trigonal Ti2O(0001) deposited on cubic InAs(110) / ML-r2SCAN+rVV10 with HSE06 band edges (remark: this method failed a lab check) / electron Schottky barrier -0.5 eV
PtGa2V2Te7 (P63/mmc) / ML-r2SCAN+D4 / modulus of rigidity 19 GPa